Estimated by a model fitted to DFT

We ran ML-predicted r²SCAN+rVV10 on I4/mcm Ta2Ni(101) on Pm-3m CoAl(100) and found that its interface separation energy is 5.9 J/m².

We ran ML-predicted r²SCAN+rVV10 on B1 ThSe(100)/rhombohedral Bi₂Se₃(0001) (remark: this method failed a lab check: work of separation) and found that its interface separation energy is 1.2 J/m².

When P-6m2 NbN(10-10) on Pnma GeS(001) is calculated with ML-predicted r²SCAN+rVV10 (remark: this method failed a lab check: work of separation), the interface separation energy is 0.6 J/m².

We ran ML-predicted r²SCAN+rVV10 on orthorhombic Ba₂ZnBi₂(011)/orthorhombic MoO₃(100) and found that its interface separation energy is 1.6 J/m².

We ran ML-predicted r²SCAN+rVV10 on α-Ga(111)/tetragonal CuAlS₂(110) (remark: this method failed a lab check: work of separation) and found that its interface separation energy is 0.8 J/m².

We ran ML-predicted r²SCAN+rVV10 on Fm-3m Pd(111) on Pnma Sb2Se3(100) (remark: this method failed a lab check: work of separation) and found that its interface separation energy is 1.9 J/m².

We ran ML-predicted r²SCAN+rVV10 on hexagonal TaSi₂(101̄1)/hexagonal CdS(101̄0) (remark: this method failed a lab check: work of separation) and found that its interface separation energy is 1.1 J/m².

When Pm-3m CsAu(100) on Pm-3m BaZrO3(100) is calculated with ML-predicted r²SCAN+rVV10, the interface separation energy is 0.6 J/m².

We ran ML-predicted r²SCAN+rVV10 on face-centered cubic Th(110)/monoclinic SrBiO₃(010) (remark: this method failed a lab check: work of separation) and found that its interface separation energy is 4.6 J/m².

When RuAl(110) deposited on Nb₂O₅(110) is calculated with ML-predicted r²SCAN+rVV10 (remark: this method failed a lab check: a work of adhesion's change between two substrates), the work of interfacial separation per unit area is 1.3 J/m².

When chalcopyrite CuBS₂(103)/cubic BeS(110) is calculated with ML-predicted r²SCAN+rVV10, the interface separation energy is 0.5 J/m².

We ran ML-predicted r²SCAN+rVV10 on tetragonal NbP(001)/hexagonal Co(101̄1) and found that its interface separation energy is 4.4 J/m².

When hexagonal NbN(101̄1)/cubic ZrRu(111) is calculated with ML-predicted r²SCAN+rVV10, the interface separation energy is 4.3 J/m².

When P63/mmc Ti2AlN(0001) on Pnma ScAlO3(100) is calculated with ML-predicted r²SCAN+rVV10 (remark: this method failed a lab check: work of separation), the interface separation energy is 2.8 J/m².

We ran ML-predicted r²SCAN+rVV10 on trigonal GaPO₄(101̄2)/anti-Ruddlesden-Popper Na₄OI₂(001) and found that its interface separation energy is 0.6 J/m².

When cubic TiN(100)/tetragonal Sr₄As₂O(001) is calculated with ML-predicted r²SCAN+rVV10 (remark: this method failed a lab check: work of separation), the interface separation energy is 0.7 J/m².